Surrogate-model predictions

polar orthorhombic HfO2, Sc on Hf's site next to Si on O's site by ML-HSE06 (remark: shallow levels aren't counted) => transition level above valence band (+5/+3) 2.54 eV